| Crystal | Symmetry | Theory | Unscreened plasma energy (minimum over polarisation directions) [eV] |
|---|---|---|---|
| ThCr2Si2-type Ni2SmAs2 | - | ML-r2SCAN | 4.22 |
| Ca7AgGe12Pd8 | Pna21 | ML-r2SCAN | 2.00 |
| orthorhombic VU2ScSe4Br5 | Pmmm | ML-r2SCAN+rVV10 | 0.15 |
| tetragonal Ag2Ga9Mn6Zr | P4/m | ML-r2SCAN | 2.56 |
| orthorhombic PtNi3Ge | Pnma | ML-r2SCAN | 2.66 |
| monoclinic Sc5GeSe5 | C2/m | ML-r2SCAN | 2.53 |
| monoclinic V2Ta2HfC3N3 | C2/m | ML-r2SCAN | 2.71 |
| LaGaPdSi2 | I-4m2 | ML-r2SCAN | 2.92 |
| tetragonal RhMo2Cr | I-4m2 | ML-r2SCAN | 4.12 |
| tetragonal CaHf4P | I422 | ML-r2SCAN | 2.06 |
| tetragonal OW5Mo4 | P4/mmm | ML-r2SCAN | 3.10 |
| IrIn4 | P4/mmm | ML-r2SCAN | 5.70 |
| orthorhombic Au3LaIn | Cmcm | ML-r2SCAN | 3.59 |
| monoclinic Au3Ag2P | C2/m | ML-r2SCAN | 3.69 |
| hexagonal Zr10Ge3Bi3 | P-62m | ML-r2SCAN | 2.03 |
| Hf4Ni5Al2 | P2/m | ML-r2SCAN | 2.48 |